Machine-learning estimates, not calculations

| Compound | Case | Theory | Remark | Result |
|---|---|---|---|---|
| monoclinic gallia | pair made of a copper interstitial defect and a missing oxygen atom | estimated DFT-HSE06 | shallow levels aren't counted | trap level E_t − E_v (+3/+1) 2.17 eV |
| beta-carborundum | pair made of a zirconium atom occupying a silicon lattice site and a chlorine atom occupying a carbon lattice site | ML-DFT-HSE06 | shallow levels aren't counted | trap level E_t − E_v (+3/+2) 1.38 eV |